Neural-network predictions for real and hypothetical materials (not calculations)

1. Rb4Na2SbAs in P-6m2: ML-r2SCAN+rVV10 shifted to the HSE06 gap RI at 589 nm 3.0
2. Sc3Ga5O12 in Ia-3d, Zn-on-Sc substitution, defect formation energy minimized over growth conditions: ML-r2SCAN with HSE06 band edges (remark: further charges may be stable) formation energy at the VBM for charge state +1 1.8 eV
3. CaVO3Cl in Pnma: ML-DFT (r2SCAN) absolute infrared intensity of the most intense band 1404 km/mol
4. MnScTiO5 in P212121: ML-r2SCAN+U and PBEsol+U frequency of the strongest IR mode 438 1/cm
5. La4Ge3Ir in Pm: ML-DFT (r2SCAN) electronic DOS g(EF) 0.7 per eV per atom
6. TiTa4Se10 in C2/m: ML-r2SCAN+rVV10 universal anisotropy index A^U 4
7. Zr4Ta2C5 in C2/m: ML-DFT (r2SCAN) reflectivity at 550 nm 46 %
8. Cs2Rb3Mn5As5 in Pnma, at 300 kelvin: ML-r2SCAN+rVV10 median phonon scattering time for heat-carrying modes 11 ps
9. Ba2Ir3CuSn4 in P-4m2: ML-DFT (r2SCAN) reflectivity at 550 nm 52 %
10. FeSnMoO6 in P42nm: ML-PBEsol+U absolute value of the hydrostatic piezoelectric modulus dh 0.7 pC/N
11. TlAlF6 in R-3m: ML-r2SCAN shifted to the HSE06 gap n(E ⊥ c) at 589 nm 1.5
12. Li8OBr3Cl3(0001) in R-3m, from the bulk band edges: ML-hybrid DFT (HSE06) E_vac − E_CBM 1.3 eV